Estimates from a network trained on simulations for real and hypothetical materials (not simulated directly)

pyrochlore gadolinium zirconate by ML-r²SCAN -> polaron binding energy for electrons 178 meV
ZrMo2O8 in C2/c by ML-r²SCAN -> polaron binding energy for electrons 219 meV
AlZnInBrCl6 in P-1, triclinic by ML-r²SCAN+rVV10 and r²SCAN -> polaron binding energy for electrons 123 meV
BaAlO(BO3) in Ccc2 by ML-r²SCAN -> polaron binding energy for electrons 159 meV